Estimated by a model fitted to DFT

ML-estimated HSE06 run on silicon, Ge on Si's site next to interstitial Cl finished: charge-neutral pair binding energy = -0.05 eV
surrogate HSE06 run on monoclinic HfO2 (P21/c), C_Hf-S_O complex finished: binding energy (positive if they attract) (between neutral defects) = 2.68 eV
ML-estimated HSE06 run on rutile (TiO2), 1NN complex of a single Nb atom replacing Ti with one I atom in place of a host O atom finished: charge-neutral pair binding energy = 0 eV
ML-predicted r2SCAN run on wurtzite GaN, interstitial Cr atoms, q = 0 finished: long-range migration barrier = 1.69 eV
ML-HSE06 run on 3C-SiC, substitutional Ge on the Si sublattice paired with a Pt_C substitution finished: energy released by the reaction Ge_Si(0) + Pt_C(+3) → Ge_Si–Pt_C(+3) = 0.17 eV
ML-HSE06 run on monoclinic ZrO2, In_Zr-Mg_Zr complex finished: energy gain upon In_Zr(-1) + Mg_Zr(-2) → In_Zr–Mg_Zr(-3) = -0.26 eV
ML-HSE06 run on β-Ga2O3, interstitial Cd atoms with charge +2 finished: energy barrier for diffusion (excluding formation) = 0.63 eV
ML-predicted HSE06 run on α-quartz SiO2 (P3221), nearest-neighbour configuration of a single Cu interstitial and the Li interstitial (remark: shallow levels aren't counted) finished: transition level above valence band (+3/+2) = 0.89 eV